Estimates, from a fitted model

Columns: ML-estimated fundamental gap [electron volts]; ML-estimated formation enthalpy per atom [eV/atom]; ML-estimated highest optical phonon frequency [cm-1]; ML-estimated thermal conductivity λ [W/(m K)]
ZnIn0.4Ga1.6Te4 = 1.54 -0.48 220 2.25
WS1.6Se0.4 = 1.99 -0.9 438 55
ZnW0.76Mo0.24O4 = 3.35 -2.1 925 2.32
Rb2NaBiCl6 = 3.19 -1.7 261 0.51
P4PrSn4 (P42/nmc) = 0.46 -0.47 294 5.8
CsPbBr1.76Cl1.24 = 2.56 -1.5 149 0.342
RbGe0.9Ti0.1B3O7 = 4.46 -2.5 1418 3.00
Sr3In2N4 = 1.50 -0.63 569 3.72